ML estimates for known or invented materials (not simulated directly).

ML GaTe contacted by ZrSiTe by ML-r2SCAN+rVV10 -> work of adhesion W_adh for rigid separation 0.2 J m⁻²
ML h-BN contacted by Re(0001) by ML-r2SCAN+rVV10 -> work of adhesion W_adh for rigid separation 0.9 J m⁻²
monolayer HfSe2 on RhTe2 by ML-r2SCAN+rVV10 -> work of adhesion W_adh for rigid separation 0.3 J m⁻²
monolayer MoS2 on Pt(100) by ML-r2SCAN+rVV10 -> work of adhesion W_adh for rigid separation 1.7 J m⁻²